Machine-learning estimates (not first-principles results)

[an ML model of a dielectric-dependent hybrid+SOC] Ca0.5Pb0.5HfO3/SrSnO3 on PbSnO3(001) (remark: this method failed a lab check): valence band offset of Ca0.5Pb0.5HfO3 with respect to SrSnO3 = 1.62 eV
[an ML model of a dielectric-dependent hybrid+SOC] β-Al0.5In0.5GaO3/β-In0.25Ga1.75O3 on β-Al1.25In0.5Ga0.25O3(−201) (remark: this method failed a lab check): valence band offset of β-Al0.5In0.5GaO3 with respect to β-In0.25Ga1.75O3 = 0.26 eV
[an ML model of a dielectric-dependent hybrid+SOC] NaSbO3/AgTa0.25Nb0.75O3 interface grown on SrTiO3(001) (remark: this method failed a lab check): valence band offset of NaSbO3 with respect to AgTa0.25Nb0.75O3 = -1.59 eV
[an ML model of a dielectric-dependent hybrid+SOC] SrTi0.25Ge0.75O3/NaNbO3 on CaZr0.5Ge0.5O3(001) (remark: this method failed a lab check): valence band offset of SrTi0.25Ge0.75O3 with respect to NaNbO3 = 0.18 eV